Estimated by a model fitted to DFT

ML-predicted HSE predicts that vacancy-assisted diffusion of substitutional Ru on Si sites in CSi (space group F-43m, #216) (3C, net charge +4) has a migration barrier of 6.17 eV.